## SrZrZn8Pd10Au6 (P4/mmm)
ML-r2SCAN meta-GGA results
plasma frequency: 4.10 eV